These calculated values have been blurred a little, so none is exact

* C (Fd-3m), interstitial Ge diffusion, diamond-cubic, charge +2: approximate HSE06 migration barrier (in all three dimensions) 4.77 eV
* zinc-blende SiGe (F-43m), C replacing a Si atom next to Sn at a Ge site, an ordered alloy: approximate HSE06 (remark: C_Si–Sn_Ge(0) can rearrange into a lower defect; C_Si(0) can rearrange into a lower defect; Sn_Ge(0) can rearrange into a lower defect) binding energy (positive if they attract) (Fermi level at the valence band's top) -0.02 eV
* α-Al2O3 (R-3c), Hf on the Al sublattice immediately neighbouring Hf substituting for Al: approximate HSE06 neutral binding energy 1.88 eV
* zinc-blende CdTe, nearest-neighbour configuration of a single Cd vacancy and a single H interstitial: approximate HSE06 binding energy with the Fermi level at the conduction band's bottom 1.02 eV
* HfSiO4 (I41/amd), Si on Hf's site next to a vacancy of O: approximate HSE06 +2/0 ionization level above the VBM 3.62 eV
* monoclinic ZrO2, nearest-neighbor pair of substitutional Y on the Zr sublattice and a Si_Zr substitution: approximate HSE06 association energy for Si_Zr(0) + Y_Zr(-1) → Si_Zr–Y_Zr(-1) 0.75 eV
* HfO2 (P21/c), vacancy-mediated S diffusion, monoclinic, on O's site, paired with a vacancy of O, charge +2: approximate r2SCAN migration enthalpy (within the (1 0 0) plane) 1.98 eV
* α-quartz SiO2, substitutional S on the O sublattice paired with interstitial F: approximate HSE06 (remark: S_O–F_i(+3) can rearrange into a lower defect; S_O–F_i(+3) may not be converged; the host may rearrange around S_O–F_i(+3); S_O(+2) may not be converged; the host may rearrange around S_O(+2); F_i(+1) can rearrange into a lower defect; F_i can rearrange into a lower defect) binding energy with the Fermi level at the valence band's top 2.24 eV
* BN (F-43m), interstitial P atoms in charge state -1, zinc-blende: approximate r2SCAN (remark: The r2SCAN search in the smaller supercell gave a path whose top lies 0.3 eV above this path's highest saddle in that same cell) rate-limiting migration barrier (in all three dimensions) 5.15 eV
* wurtzite AlN (P63mc), Al vacancy beside an Y atom occupying an Al site: approximate HSE06 (remark: Y_Al–v_Al can rearrange into a lower defect; v_Al can rearrange into a lower defect) charge-conserving binding energy for Y_Al(0) + v_Al(-1) → Y_Al–v_Al(-1) 0.74 eV
* MoS2 (P63/mmc), migration of interstitial Au, bulk 2H, charge +1: approximate r2SCAN (remark: r2SCAN's barrier changed by -0.11 eV from the smaller supercell to the larger, so it may not be converged in the cell's size) migration barrier (within the (0 0 1) plane) 0.08 eV
* wurtzite GaN, Al-on-Ga substitution adjacent to interstitial Li: approximate HSE06 binding energy with pair and constituents neutral -0.35 eV
* β-Ga2O3, Ca occupying one Ga site as a nearest neighbour of the Zn_Ga substitutional defect: approximate HSE06 (remark: the host may rearrange around Ca_Ga–Zn_Ga(+1)) CBM-referenced depth of ε(+1/0) 3.84 eV
* diamond cubic Si, nearest-neighbor pair of a H_i interstitial and a B_Si substitution: approximate HSE06 binding energy for E_F pinned at mid-gap 1.04 eV
* BAs, Sn_i in the +2 charge state, zinc-blende: approximate r2SCAN (remark: r2SCAN's barrier changed by +1.13 eV from the smaller supercell to the larger, so it may not be converged in the cell's size; In r2SCAN the search met a form with two or more host atoms on other elements' sites, 2.9 eV under the path's top) migration barrier (in all three dimensions) 2.94 eV
* 4H-SiC, As_Si-P_C complex: approximate HSE06 (remark: As_Si–P_C(+2) can rearrange into a lower defect) binding energy (attraction positive) for As_Si(+1) + P_C(+1) → As_Si–P_C(+2) -0.49 eV
* Hf0.5Zr0.5O2 in hafnia's polar orthorhombic form, with Hf and Zr in alternate (001) planes, Ti_Hf-Y_Zr pair: approximate HSE06 -2/-3 charge-state transition energy above the VBM 5.12 eV
* cubic Sc2O3, F_O-Mg_Sc complex: approximate HSE06 neutral binding energy 4.93 eV
* β-Si3N4 (P63/m), single N vacancy in the first coordination shell of a single B atom replacing Si: approximate HSE06 (remark: B_Si–v_N(-2) has rearranged away from the named sites) thermodynamic 0/-2 level above the valence band 5.05 eV
* ZnTe (F-43m), migration of interstitial Br, zinc-blende, charge -1: approximate HSE06 migration enthalpy (in all three dimensions) 0.95 eV
* Cu2O, Zn in interstitial configuration [0], cuprite: approximate r2SCAN migration barrier (in all three dimensions) 0.72 eV
* ZB GaAs, Si_As-Zn_Ga complex: approximate HSE06 fixed-charge binding energy (q = 0) 0.19 eV
* MgO (Fm-3m), V_O vacancy beside a F atom occupying an O site: approximate HSE06 fixed-charge binding energy for F_O(+1) + v_O(+1) → F_O–v_O(+2) -0.06 eV
* wurtzite ZnO, Ag on Zn's site next to N on O's site: approximate HSE06 binding energy (positive if they attract) (between neutral defects) 0.86 eV